Neural-network predictions for known or invented materials (not first-principles results):

With ML-r2SCAN+rVV10 and r2SCAN, we obtain for In₂GaSi₂As₃P₂ in #20 a Fröhlich coupling constant α for electrons of 0.119. With ML-DFT (r2SCAN), we obtain for Na₄BeAlZr₄O₁₂Cl in #82 a Fröhlich coupling constant α for electrons of 5.6. Calculations on Ca₄Ti₈Zn₇CuO₂₈ in #44 with ML-DFT (r2SCAN) yield a Fröhlich coupling constant α for electrons of 5.0. Calculations on Tl₃AlCl₆ in #36 with ML-r2SCAN+rVV10 and r2SCAN yield a Fröhlich coupling constant α for electrons of 5.6. Calculations on ordered SrZr₀.₇₅Ti₀.₂₅O₃ in #1 with ML-DFT (r2SCAN) yield a Fröhlich coupling constant α for electrons of 3.41. With ML-DFT (r2SCAN), we obtain for Y₆HgMo₉Rh₂O₄₀ in #7 a Fröhlich coupling constant α for electrons of 5.5. With ML-DFT (r2SCAN), we obtain for BaAlSe₂H in #123 a Fröhlich coupling constant α for electrons of 1.14. With ML-r2SCAN+rVV10 and r2SCAN, we obtain for K₂O₂ in #71 a Fröhlich coupling constant α for electrons of 3.68.